{"formula": "Zn2GeSiN4", "sg": "I-4, no. 82", "case": "arsenic-for-silicon substitution", "xc": "ML-HSE", "remark": "further charges may be stable", "(+/0) thermodynamic transition level above the valence band edge [eV]": 3.70}
{"formula": "zinc-blende BeTe", "case": "tellurium self-interstitial", "xc": "ML-r2SCAN with HSE06 band edges", "remark": "further charges may be stable", "(+/0) thermodynamic transition level above the valence band edge [eV]": 0.42}
{"formula": "P2TeS6", "sg": "R3, no. 146", "case": "chlorine-for-sulfur substitution", "xc": "ML-HSE", "remark": "further charges may be stable", "(+/0) thermodynamic transition level above the valence band edge [eV]": 1.14}
{"formula": "Ge(TeO3)2", "sg": "P21/c, no. 14", "case": "fluorine-for-oxygen substitution", "xc": "ML-HSE", "remark": "further charges may be stable", "(+/0) thermodynamic transition level above the valence band edge [eV]": 3.23}
{"formula": "Zn2Sn2As3Sb", "sg": "C2", "case": "Ge on Zn's site", "xc": "ML-r2SCAN with HSE06 band edges", "remark": "further charges may be stable", "(+/0) thermodynamic transition level above the valence band edge [eV]": 0.46}
{"formula": "RaPtO3", "sg": "P63mc, no. 186", "case": "niobium-for-platinum substitution", "xc": "ML-r2SCAN with HSE06 band edges", "remark": "further charges may be stable", "(+/0) thermodynamic transition level above the valence band edge [eV]": 2.53}
{"formula": "spinel Zn2SiO4", "case": "silicon self-interstitial", "xc": "ML-r2SCAN with HSE06 band edges", "remark": "further charges may be stable", "(+/0) thermodynamic transition level above the valence band edge [eV]": 4.32}
{"formula": "elpasolite Cs2NaErCl6", "case": "yttrium-for-sodium substitution", "xc": "ML-HSE", "remark": "further charges may be stable; 4f levels left out", "(+/0) thermodynamic transition level above the valence band edge [eV]": 6.06}
{"formula": "Li2In2SiS6", "sg": "Cc, no. 9", "case": "antisite lithium on the indium sublattice", "xc": "ML-HSE", "remark": "further charges may be stable", "(+/0) thermodynamic transition level above the valence band edge [eV]": 0.74}
{"formula": "AgAlO2", "sg": "Fddd, no. 70", "case": "silver self-interstitial", "xc": "ML-HSE", "remark": "further charges may be stable", "(+/0) thermodynamic transition level above the valence band edge [eV]": 2.36}
{"formula": "AlWO4", "sg": "C2/m, no. 12", "case": "fluorine-for-oxygen substitution", "xc": "ML-r2SCAN with HSE06 band edges", "remark": "further charges may be stable", "(+/0) thermodynamic transition level above the valence band edge [eV]": 1.71}
{"formula": "Na2Se", "sg": "Fm-3m, no. 225", "case": "chlorine-for-selenium substitution", "xc": "ML-HSE", "remark": "further charges may be stable", "(+/0) thermodynamic transition level above the valence band edge [eV]": 2.97}
{"formula": "Ba2Zn(BO3)2", "sg": "R-3m, no. 166", "case": "nitrogen-for-oxygen substitution", "xc": "ML-DD-RSH-CAM", "remark": "further charges may be stable", "(+/0) thermodynamic transition level above the valence band edge [eV]": 1.70}
{"formula": "GaFe3O6", "sg": "R-3, no. 148", "case": "chromium-for-gallium substitution", "xc": "ML-r2SCAN with HSE06 band edges", "remark": "further charges may be stable", "(+/0) thermodynamic transition level above the valence band edge [eV]": 1.38}
{"formula": "K3Al2Cr6GaO24", "sg": "P321", "case": "Cr on Ga's site", "xc": "ML-HSE", "remark": "further charges may be stable", "(+/0) thermodynamic transition level above the valence band edge [eV]": 1.27}
{"formula": "ZnGaAsS", "sg": "R3m, no. 160", "case": "aluminum-for-zinc substitution", "xc": "ML-HSE", "remark": "further charges may be stable", "(+/0) thermodynamic transition level above the valence band edge [eV]": 1.90}